A fitted model's guesses

We ran ML-r²SCAN+U on Cr4Co3InO12 (space group No. 204) (T/K = 300) and found that its isotopically pure lattice thermal conductivity is 7.1 W/(m K).
We ran ML-r²SCAN+rVV10 on AgIn2PSe2 (space group Pnma) (at 300 K) and found that its isotopically pure lattice thermal conductivity is 0.97 W/(m K).
We ran ML-r²SCAN+rVV10 on GaGeAs (space group Imm2) and found that its mean κ_lat at 300 K with no phonon–isotope scattering (r2SCAN phonon BTE) is 29.9 W/(m K).
We ran ML-r²SCAN on AlBiBa2O6 (space group No. 186) (T/K = 300) and found that its isotopically pure lattice thermal conductivity is 2.83 W/(m K).
When Tm2O2S (space group No. 164) is calculated with ML-r²SCAN, the mean κ_lat at 300 K with no phonon–isotope scattering (r2SCAN phonon BTE) is 16.9 W/(m K).
We ran ML-r²SCAN+rVV10 on BiLa7Ca4S16 (space group No. 4) (T/K = 300) and found that its isotopically pure lattice thermal conductivity is 1.20 W/(m K).
We ran ML-r²SCAN on Ga2CdS4 (space group No. 82) (T/K = 300) and found that its isotopically pure lattice thermal conductivity is 7.5 W/(m K).
We ran ML-r²SCAN+rVV10 on Y3CuSnSe7 (space group P63) and found that its mean κ_lat at 300 K with no phonon–isotope scattering (r2SCAN phonon BTE) is 0.87 W/(m K).
We ran ML-r²SCAN on Cd2GeO4 (space group No. 62) (T/K = 300) and found that its isotopically pure lattice thermal conductivity is 4.0 W/(m K).
When Zr2HfS6 (space group No. 12) is calculated with ML-r²SCAN+rVV10, the mean κ_lat at 300 K with no phonon–isotope scattering (r2SCAN phonon BTE) is 7.9 W/(m K).
When Al2Li3Na5Cs7Sb7 (space group No. 195) (T/K = 300) is calculated with ML-r²SCAN+rVV10, the isotopically pure lattice thermal conductivity is 0.44 W/(m K).
When BeSi26GeAs20 (space group No. 4) (T/K = 300) is calculated with ML-r²SCAN, the isotopically pure lattice thermal conductivity is 23.1 W/(m K).
When Ni2RaO3 (space group No. 71) is calculated with ML-r²SCAN, the mean κ_lat at 300 K with no phonon–isotope scattering (r2SCAN phonon BTE) is 5.4 W/(m K).
When Ba2ZrCrSbW3O14 (space group No. 2) (T/K = 300) is calculated with ML-r²SCAN+U, the isotopically pure lattice thermal conductivity is 2.91 W/(m K).
When CeSO (space group P4/nmm) (at 300 K) is calculated with ML-r²SCAN, the isotopically pure lattice thermal conductivity is 7.2 W/(m K).
When Bi6Sr6As2S21 (space group No. 81) (temperature: 300) is calculated with ML-r²SCAN, the mean κ_lat at 300 K with no phonon–isotope scattering (r2SCAN phonon BTE) is 0.49 W/(m K).